A fitted model's guesses for real and hypothetical materials (not calculations).

At the ML-r²SCAN+U level, a (201̄) slab of GeNbO₄ (space group Cc) shows an ionization energy of 6.49 eV.